# Machine-learning estimates for known or invented materials

Compound  Symmetry  System  Method  Remark  Ionization energy [eV]
BaSnGeO5  P-1  (011) surface, from the bulk band edges  ML-HSE06 hybrid DFT  -  7.23
cubic gallium aluminum phosphide (Ga7AlP8)  F-43m  (100)-oriented surface, from the bulk band edges  ML-HSE06 hybrid DFT  -  5.35
monoclinic neodymium niobate (NdNbO4)  C2/c  (11-1)-oriented surface, from the bulk band edges  ML-HSE06 hybrid DFT  4f levels left out  6.24
(100) monoclinic Ca10Ac3As3S10 surface  C2/m  from the bulk band edges  ML-r2SCAN+rVV10  -  3.83